Machine-learning estimates, not calculations

{"compound": "4H-SiC", "system": "(In_C–Na_Si) defect complex", "method": "ML-predicted DFT-HSE06", "remark": "shallow levels aren't counted", "(2-/3-) defect level above the top of the valence band [eV]": 2.9}
{"compound": "beta-Si3N4", "system": "(Mn_Si–Y_Si) defect complex", "method": "ML-estimated DFT-HSE06", "remark": "shallow levels aren't counted", "(2-/3-) defect level above the top of the valence band [eV]": 3.97}
{"compound": "bixbyite In2O3", "space_group": "Ia-3", "system": "Ge interstitial migration, q=+4", "method": "ML-predicted DFT-HSE06", "migration barrier [eV]": 1.47}
{"compound": "InGaZnO4", "space_group": "P2/m", "system": "(Ga_Zn–W_In) defect complex, an ordered alloy", "method": "surrogate DFT-HSE06", "pairing energy (energy released on pairing) for Ga_Zn^{+} + W_In^{2+} ⇌ (Ga_Zn-W_In)^{3+} [eV]": -0.62}
{"compound": "α-quartz GeO2", "space_group": "P3121", "system": "Cu interstitial migration, q=0", "method": "ML-predicted DFT-r2SCAN", "migration barrier [eV]": 0.28}
{"compound": "AlN", "system": "(As_N–Lu_Al) defect complex", "method": "ML-predicted DFT-HSE06", "pairing energy (energy released on pairing) for As_N^{+} + Lu_Al^{0} ⇌ (As_N-Lu_Al)^{+} [eV]": 0.15}
{"compound": "monoclinic HfO2", "space_group": "P21/c", "system": "Hf on O's site next to interstitial O", "method": "estimated DFT-HSE06", "pairing energy (energy released on pairing) for Hf_O^{-} + O_i^{2-} ⇌ (Hf_O-O_i)^{3-} [eV]": 0.8}
{"compound": "theta-Al2O3", "space_group": "C2/m", "system": "(As_Al–Si_Al) defect complex", "method": "estimated DFT-HSE06", "pairing energy (energy released on pairing) for As_Al^{2+} + Si_Al^{+} ⇌ (As_Al-Si_Al)^{3+} [eV]": -1.06}
{"compound": "GaN", "system": "(Cl_i–Li_i) defect complex", "method": "estimated DFT-HSE06", "remark": "shallow levels aren't counted", "(+/0) defect level above the top of the valence band [eV]": 2.06}
{"compound": "monoclinic ZrO2", "system": "defect pair of interstitial Fe and interstitial vanadium", "method": "estimated DFT-HSE06", "remark": "shallow levels aren't counted", "(4+/3+) defect level above the top of the valence band [eV]": 1.97}
{"compound": "alpha-quartz SiO2", "space_group": "P3221", "system": "Cd on Si's site next to Nb on Si's site", "method": "surrogate DFT-HSE06", "pairing energy (energy released on pairing) for Fermi level at the valence band maximum [eV]": 0.34}
{"compound": "diamond-cubic Ge", "space_group": "Fd-3m", "system": "B on Ge's site next to interstitial F", "method": "ML-estimated DFT-HSE06", "pairing energy (energy released on pairing) for neutral pair from neutral constituents [eV]": 0.96}
{"compound": "CdTe", "system": "defect pair of Cl replacing Te and interstitial vanadium", "method": "surrogate DFT-HSE06", "pairing energy (energy released on pairing) for neutral pair from neutral constituents [eV]": 0.39}
{"compound": "ceria (CeO2)", "space_group": "Fm-3m", "system": "Mo on Ce's site next to interstitial C", "method": "ML-DFT-HSE06", "pairing energy (energy released on pairing) for Fermi level in the middle of the gap [eV]": -0.33}
{"compound": "zinc-blende ZnS", "space_group": "F-43m", "system": "migration of the La_Zn–V_Zn pair, q=-1", "method": "estimated DFT-HSE06", "migration barrier [eV]": 1.81}
{"compound": "zinc-blende Si0.5Ge0.5", "system": "(As_Si–Cu_i) defect complex, an ordered alloy", "method": "ML-predicted DFT-HSE06", "pairing energy (energy released on pairing) for Fermi level at the valence band maximum [eV]": -0.27}